Within ML-r2SCAN+rVV10, Se₅₂B₂₆As₁₅S₇ glass (remark: a learned potential made the glass) is found to have a density ρ of 3.7 g cm⁻³.
Within ML-r2SCAN+rVV10, SiO₂–GeO₂–CaO glass (57 mol% SiO₂, 32 mol% GeO₂, 11 mol% CaO) (remark: a learned potential made the glass) is found to have a density ρ of 2.9 g cm⁻³.
SnO₂–Al₂O₃–SiO₂ glass (56.1 mol% SnO₂, 17 mol% Al₂O₃, 26.9 mol% SiO₂) was studied in ML-r2SCAN+rVV10 (remark: a learned potential made the glass), where its density ρ equals 4.7 g cm⁻³.
W₀.₇₁Sc₀.₂₁Si₀.₀₈O₁.₅₉N₀.₆₈ glass was studied in ML-r2SCAN+rVV10 (remark: a learned potential made the glass), where its density ρ equals 6.4 g cm⁻³.
amorphous Co62Zr25B13 was studied in ML-r2SCAN (remark: a learned potential made the glass), where its density ρ equals 7.8 g cm⁻³.
amorphous In69Sn23Ga8 oxide was studied in ML-r2SCAN+rVV10 (remark: a learned potential made the glass), where its density ρ equals 6.7 g cm⁻³.
Within ML-r2SCAN+rVV10, B₂O₃-HfO₂ glass (molar ratio 80.2:19.8) (remark: a learned potential made the glass) is found to have a density ρ of 2.8 g cm⁻³.
Within ML-r2SCAN+rVV10, amorphous Hf55Sc25Ti20 oxide (remark: a learned potential made the glass) is found to have a density ρ of 7.2 g cm⁻³.